Calculated results with some random noise added

* cubic BN [F-43m, No. 216], complex of Mg on the B site and O on the N site: approximate HSE06 binding energy (positive if they attract) (Mg_B(-1) + O_N(+1) → Mg_B–O_N(0)) 2.31 eV
* low quartz (SiO$_{2}$), complex of Hf on the Si site and P on the Si site: approximate HSE06 binding energy (positive if they attract) (Fermi level at mid-gap) 0.12 eV